# A fitted model's guesses for possibly hypothetical materials (not first-principles results)

compound; space group; system; theory; remark; IP [eV]
Mg₄Ga₆Te₁₃(110); I-43m; -; ML-r²SCAN; -; 5.61
CdAl₃Sb₅(110); Pna2₁; -; ML-r²SCAN+rVV10; -; 4.85
KAlTe₂(010); C2/c; -; ML-r²SCAN+rVV10; -; 4.58
ScGa₃O₆(111); Ia-3; -; ML-r²SCAN; -; 6.87
Cs₃CuS₂(11-20); R-3c; -; ML-r²SCAN+rVV10; -; 2.26
Y₉Ag₉Ge₆As₁₂Ru₄(110); I-43d; -; ML-r²SCAN; -; 4.37
Ga₃P₂H₃₇C₃₀S₈(110); P1; -; ML-r²SCAN+rVV10; -; 5.23
CaSrGe₂O₆(110); C2/c; -; ML-r²SCAN+U; -; 6.69
Ca₂ScN₂H(100); Pnma; -; ML-r²SCAN; -; 3.09
Mg₂Si₂Ge₇N₁₂(010); Cmc2₁; -; ML-r²SCAN; -; 4.96
La₂MgPdO₆(11-2); P2₁/c; -; ML-r²SCAN; -; 5.76
PdZrF₈(-212); P-1; -; ML-r²SCAN+rVV10; -; 9.53
W₂TeI₂(100); I2₁3; -; ML-r²SCAN; -; 5.24
Sr₄Zr₃Ti₃O₁₆(001); I-4m2; -; ML-r²SCAN; -; 5.35
Ca₆Sn₂O(010); P2₁/c; -; ML-r²SCAN; -; 2.14
ZnHfO₃(0001); R-3; -; ML-r²SCAN+rVV10; -; 6.78
SnSF(021); C2/m; -; ML-r²SCAN+rVV10; -; 5.92
AcInO₃(001); Pnma; -; ML-r²SCAN; -; 5.61
AlGe₃N₅(010); Pmn2₁; -; ML-r²SCAN; -; 6.07
LiTiO(NO₄); Pnma; (001) surface; ML-r²SCAN; -; 7.26
PrBi2O4I; P4/mmm; (100) surface; ML-r²SCAN; 4f levels left out; 5.72
LiBa₃SiPo₄I₃(10-11); P6₃; -; ML-r²SCAN; -; 4.70
Rb2BrF; R-3m; (10-17) surface; ML-r²SCAN; -; 5.56
Sr₃Bi₄Sb₂O₁₈(10-11); P321; -; ML-r²SCAN+rVV10; -; 6.59